| crystal | symmetry | method | width of the photon-energy range with hyperbolic dispersion [eV] |
|---|---|---|---|
| Mg2TiRh8 | #164 | ML-r2SCAN meta-GGA | 0.000 |
| Sr2CaPt4Sn3 | #115 | ML-r2SCAN meta-GGA | 0.000 |
| La2AsSe | R-3m | ML-r2SCAN+rVV10 | 0.000 |
| BaRuIrSi2 | #119 | ML-r2SCAN meta-GGA | 0.000 |
| La2Ni4Al5 | #69 | ML-r2SCAN meta-GGA | 0.000 |
| PdTiS2 | #166 | ML-r2SCAN+rVV10 | 0.000 |
| NaSrLa2Ir2W2 | #129 | ML-r2SCAN meta-GGA | 0.000 |
| Ca2ZnSi | P21/m | ML-r2SCAN meta-GGA | 0.000 |